* (0001) ZrTa2 surface (R-3m, #166): ML-r²SCAN surface formation energy 2.18 J/m^2
* MgScHf2N4 (Pm), Mg and Hf on each other's sites, charge: 0: ML-r²SCAN energy cost of swapping two nearby atoms -0.29 eV
* LaBe2B2SO6 (C2/m): ML-r²SCAN (remark: without LO-TO splitting) ω_max(Γ) 1364 cm⁻¹
* Mn8V7Cr8Ga (Pmmn, #59): ML-r²SCAN incompressibility 97 GPa
* Cs3K3Te2F14 (P1, #1): ML-r²SCAN effective mass (holes) 20.0 m_0
* amorphous HfO2 with a Zr3Fe overlayer, with 2 O/nm² at the interface: ML-r²SCAN (remark: a learned potential made the glass; this method failed a lab check) EWF 3.53 eV
* Fm-3m Pt(110) on I-42d CuInSe2(110): ML-r2SCAN+rVV10 with HSE06 band edges (remark: this method failed a lab check) Schottky barrier Φn -0.06 eV
* (001) TiAl2Fe4Si7 surface (Fmm2, #42): ML-r²SCAN work function φ 4.22 eV